Surrogate-model predictions

With surrogate HSE06 hybrid DFT, we obtain for Mg on Si's site next to interstitial Mn in beta-Si3N4 (space group P63/m) a pairing energy (positive = bound) for Mg_Si²⁻ + Mnᵢ⁰ → (Mg_Si–Mnᵢ)²⁻ of 0.45 eV. Calculations on the (In_Ge–Ag_Ge) defect complex in diamond-cubic Ge with ML-estimated HSE06 hybrid DFT yield a pairing energy (positive = bound) for neutral defects of 0.79 eV. Calculations on the (Hf_Ga–As_P) defect complex in cubic GaP with ML-estimated HSE06 hybrid DFT yield a pairing energy (positive = bound) for As_P⁰ + Hf_Ga⁺ → (As_P–Hf_Ga)⁺ of -0.01 eV. With surrogate HSE06 hybrid DFT, we obtain for Fe on C's site next to interstitial O in 4H-SiC (space group P63mc) a pairing energy (positive = bound) for Fe_C²⁺ + Oᵢ⁰ → (Fe_C–Oᵢ)²⁺ of 1.37 eV. Calculations on the (Na_Ga–Cl_Sb) defect complex in zincblende GaSb with surrogate HSE06 hybrid DFT yield a pairing energy (positive = bound) for neutral defects of 2.55 eV. With ML-predicted HSE06 hybrid DFT, we obtain for the (Beᵢ–Be_Zr) defect complex in monoclinic HfZrO₄ (space group Pc) (ordered alloy) a pairing energy (positive = bound) for neutral defects of 8.38 eV. With ML-HSE06 hybrid DFT, we obtain for the (Cᵢ–Cᵢ) defect complex in beta-Ga₂O₃ a pairing energy (positive = bound) for Cᵢ⁺ + Cᵢ⁺ → (Cᵢ–Cᵢ)²⁺ of 0.94 eV. Calculations on Sc on Al's site next to interstitial Na in theta-Al2O3 (space group C2/m) with ML-HSE06 hybrid DFT yield a pairing energy (positive = bound) for Fermi energy at the valence band edge of 0.08 eV.